K3LiNp2S6 [C2/m] / ML-r2SCAN+rVV10 / hole eff. mass 15.5 m0